Compound; Method; Remark; Result
a-Ba0.9Sc0.1O1.05 on a 4H-SiC substrate; ML-r2SCAN with hybrid band edges; "a learned potential made the glass; this method failed a lab check"; conduction band offset (Ba0.9Sc0.1O1.05 minus 4H-SiC) -0.41 eV
a-Ta0.7Nd0.3O2.2 on a GaN substrate; ML-r2SCAN with hybrid band edges; "a learned potential made the glass; this method failed a lab check; 4f levels left out"; conduction band offset (Ta0.7Nd0.3O2.2 minus GaN) 1.57 eV
a-Ca0.8Si0.2O1.2 on a GaN substrate; ML-r2SCAN with hybrid band edges; "a learned potential made the glass; this method failed a lab check"; conduction band offset (Ca0.8Si0.2O1.2 minus GaN) 1.74 eV
amorphous Y0.7Nd0.3O1.5 on GaN; ML-r2SCAN with hybrid band edges; "a learned potential made the glass; this method failed a lab check; 4f levels left out"; conduction band offset (Y0.7Nd0.3O1.5 minus GaN) 1.38 eV